Calculated results with some random noise added

{"formula": "zinc-blende GaAs", "case": "nearest-neighbour configuration of the As vacancy and substitutional Zn on the Ga site", "xc": "approximate HSE06", "+2/0 level relative to the VBM [eV]": -0.04}